Estimated by a model fitted to DFT

Compound; Case; Theory; Remark; Charge-state transition level (3+/2+) referenced to the VBM [eV]
zincblende ZnSe; Sr–Mn defect pair (Sr_{Zn}–Mn_{i}); ML-estimated HSE; shallow levels aren't counted; 0.03